Machine-learning estimates for real and hypothetical materials (not calculations)

Compound, Symmetry, Case, Theory, Remark, Result
orthorhombic Sr2HfSe4, Pbam, -, ML-r2SCAN+rVV10, without LO-TO splitting, highest phonon wavenumber at q = 0 (without LO–TO splitting) 219 cm⁻¹
tetragonal SrZn2BeO4, I-42m, -, ML-r2SCAN0, -, high-frequency dielectric constant 3.41
orthorhombic LaOTe, Cmce, -, ML-r²SCAN, without LO-TO splitting, highest phonon wavenumber at q = 0 (without LO–TO splitting) 417 cm⁻¹
orthorhombic Sr5Rh14B10, Fmmm, -, ML-r²SCAN, -, ΔEf -0.63 eV/atom
Si20Sb16Se38S26 glass, -, -, ML-HSE, a learned potential made the glass, estimated energy gap excluding band tails 2.67 eV
trigonal aluminium monosulfide, P-3m1, Li-for-Al substitution, ML-DD-RSH-CAM, further charges may be stable, (−/0) thermodynamic transition level above the valence band edge 0.82 eV
Pmc21 ScAlN2(010) [wurtzite (10-10)] on Fddd Sc2Se3(001), -, -, ML-r2SCAN+rVV10 with HSE06 band edges, -, valence band lineup (ScAlN2 measured from Sc2Se3) -0.80 eV
cubic gallium mononitride (110) surface, F-43m, -, ML-RPBE, -, "OH adsorption energy using the revised PBE functional of Hammer, Hansen and Nørskov 0.73 eV"
Ge/InGaAs (In content 43.75%) interface (substrate: AlAs0.75Sb0.25(001)), -, -, ML-HSE06 + spin-orbit coupling, this method failed a lab check, valence band lineup (Ge measured from In0.4375Ga0.5625As) 0.57 eV
orthorhombic Rb2KH3, Pmna, -, ML-r²SCAN, -, ε_elec from r2SCAN 2.58
"Bi2Se3(0001) (R-3m)/La2O2S(0001) (P-3m1) interface, fit 2", -, -, ML-r2SCAN+rVV10, this method failed a lab check, work of separation per unit area 0.34 J/m²
hexagonal titanium pyroarsenate, P6_3/m, -, "an ML model of a calculation of effective masses (r2SCAN on HSE06's structure, without spin-orbit coupling)", -, mean hole effective mass mh* 5.6 m₀